{"compound": "TaRu/GaP (001) interface", "method": "ML-r2SCAN with HSE06 band edges", "remark": "this method failed a lab check", "ΦBn [eV]": 1.13}
{"compound": "Ti5Mg2", "space_group": "Ibam", "system": "neutral Ti vacancy defect, Ti-rich growth conditions", "method": "ML-r2SCAN", "formation energy [eV]": 1.80}
{"compound": "KInSb2", "space_group": "P4_2/mnm", "method": "ML-HSE06", "estimated energy band gap [eV]": 0.91}
{"compound": "IrMn gate on ZrO2", "method": "ML-r2SCAN", "remark": "a learned potential made the glass; this method failed a lab check", "effective gate work function φm,eff [eV]": 4.55}